Estimated by a model fitted to DFT

Q: What does ML-predicted HSE06 give for Sr on Al's site next to a vacancy of Al in wurtzite AlN in P63mc?
A: The pair binding energy (Sr_Al(-1) + v_Al(-2) → Sr_Al–v_Al(-3)) is 0.07 eV.

Q: What does ML-estimated DFT-HSE06 give for a pair made of vanadium on a lattice site and Cl on a lattice site in Ge-I?
A: The binding energy (positive if they attract) (Fermi level at the valence band's top) is 1.06 eV.

Q: What does estimated HSE06 give for Be on In's site next to a vacancy of O in bixbyite In2O3?
A: The binding energy (Fermi level at the host's own trapped hole's level) is 0.38 eV.

Q: What does ML-estimated HSE06 give for a single In vacancy immediately neighbouring the Cd-on-Ga substitution in InGaZnO4 in P2/m (an ordered alloy)?
A: The stabilization energy of the pair in Cd_Ga(0) + v_In(0) → Cd_Ga–v_In(0) is 0.88 eV.

Q: What does estimated HSE06 give for the N_O-Sb_Mg complex in MgO in Fm-3m (remark: shallow levels aren't counted)?
A: The -1/-2 charge-state transition energy above the VBM is 6.1 eV.

Task: estimate the estimated HSE06 result for the Sn_B-Sn_B pair in hexagonal BN (remark: shallow levels aren't counted).
Answer: (0/-2) level measured from the valence band maximum 4.29 eV

Q: What does ML-HSE06 give for a complex of Cd on the Hf site and In at a Hf site in HfZrO4 in Pc (an ordered alloy) (remark: shallow levels aren't counted)?
A: The transition level above valence band (+1/0) is 0.52 eV.

Q: What does ML-estimated HSE06 give for a complex of Lu substituting for Hf and an interstitial N atom at nearest-neighbour separation in HfO2 in Pca21?
A: The binding energy of the complex formed via Lu_Hf(-1) + N_i(-1) → Lu_Hf–N_i(-2) is -0.02 eV.

Q: What does ML-HSE06 give for the Li_Si-F_i complex in diamond cubic Si in Fd-3m?
A: The binding energy with the Fermi level at the conduction band's bottom is 1.26 eV.

Task: estimate the surrogate HSE06 result for the Nb-on-W substitution adjacent to Sc at a site normally held by W in bulk 2H-WSe2.
Answer: energy lowering upon pairing, Nb_W(-1) + Sc_W(-2) → Nb_W–Sc_W(-3) -0.95 eV

Q: What does estimated HSE06 give for H at an interstitial site next to Cu occupying one Si site in zircon-type HfSiO4?
A: The binding energy (positive if they attract) (between neutral defects) is 6 eV.

Task: estimate the ML-HSE06 result for the nearest-neighbour pair of one S atom in place of a host O atom and the Hf_Si substitutional defect in alpha-quartz SiO2 (remark: shallow levels aren't counted).
Answer: transition level above valence band (0/-2) 7.26 eV

Task: estimate the estimated HSE06 result for a complex of O substituting for Si and Sc on the Si site in 4H-SiC.
Answer: neutral complex dissociation energy 2.11 eV

Task: estimate the ML-predicted HSE06 result for a Na_Ge substitution beside lanthanum in place of one germanium atom in α-quartz GeO2 (remark: shallow levels aren't counted).
Answer: ε(-1/-2) measured down from the conduction band edge 2.54 eV

Q: What does ML-predicted HSE06 give for interstitial Cr beside B at a C site in diamond (remark: shallow levels aren't counted)?
A: The +1/0 charge-state transition energy above the VBM is 3.09 eV.

Q: What does ML-estimated HSE06 give for interstitial N beside a Co_i interstitial in β-Ga2O3 (remark: shallow levels aren't counted)?
A: The +1/0 ionization level above the VBM is 2.95 eV.

Task: estimate the ML-HSE06 result for C occupying one Zn site immediately neighbouring the V_Zn defect in ZnTe in F-43m (remark: shallow levels aren't counted).
Answer: ε(0/-2) − E_V 1.43 eV

Task: estimate the ML-estimated r2SCAN result for Ni(Ga) diffusing via V(Ga) carrying total charge -2 in zinc-blende GaAs.
Answer: migration barrier 2 eV

Q: What does surrogate HSE06 give for the Mn_Sn substitutional defect as a nearest neighbour of Cd occupying one Sn site in rutile SnO2 in P42/mnm?
A: The defect-pair binding energy for Cd_Sn(0) + Mn_Sn(+1) → Cd_Sn–Mn_Sn(+1) is 1.26 eV.

Task: estimate the ML-predicted HSE06 result for the nearest-neighbour configuration of the As-on-Zr substitution and a single N interstitial in ZrSiO4 in I41/amd (remark: shallow levels aren't counted).
Answer: E(-2/-3) − E_VBM 5.38 eV

Task: estimate the ML-predicted HSE06 result for I migration by the vacancy mechanism in Sc2O3 in Ia-3 (bixbyite, on O's site, paired with a vacancy of O, charge +1).
Answer: diffusion barrier 3.01 eV

Task: estimate the surrogate HSE06 result for the first-neighbour pair formed by one Nb atom in place of a host Zr atom and Cr at an interstitial site in monoclinic ZrO2.
Answer: fixed-charge binding energy for Nb_Zr(0) + Cr_i(0) → Nb_Zr–Cr_i(0) 0.51 eV

Task: estimate the ML-estimated HSE06 result for a Nb atom occupying a La site next to a Cl interstitial in hexagonal La2O3 (remark: shallow levels aren't counted).
Answer: -2/-3 thermodynamic level (from VBM) 5.15 eV

Task: estimate the estimated HSE06 result for a complex of a lanthanum atom occupying a zinc site and interstitial chromium in wurtzite ZnO in P63mc.
Answer: energy gain upon La_Zn(+1) + Cr_i(+2) → La_Zn–Cr_i(+3) -0.95 eV

Q: What does estimated HSE06 give for La substituting for Zn next to substitutional P on the Zn sublattice in zinc-blende ZnS in F-43m?
A: The stabilization energy of the pair in La_Zn(+1) + P_Zn(-1) → La_Zn–P_Zn(0) is 0.88 eV.

Task: estimate the ML-HSE06 result for the Sc_Al-Y_Al pair in α-Al2O3.
Answer: binding energy (Fermi level at the valence band's top) 0.06 eV

Q: What does ML-predicted HSE06 give for the nearest-neighbour configuration of the P-on-In substitution and the As_In substitutional defect in zinc-blende InP?
A: The binding energy at E_F = mid-gap is 0.3 eV.

Task: estimate the ML-predicted HSE06 result for the Al_Mo substitutional defect and O substituting for S on neighbouring sites in molybdenite (MoS2) in P63/mmc.
Answer: binding energy of the neutral pair 0.41 eV

Task: estimate the surrogate HSE06 result for As occupying one Te site next to a single Si atom replacing Te in zinc-blende CdTe in F-43m.
Answer: equilibrium binding energy at the conduction band's bottom -0.39 eV

Task: estimate the ML-HSE06 result for the 1NN complex of the S-on-N substitution with the N monovacancy in hexagonal GaN.
Answer: E_B (neutral) 1.04 eV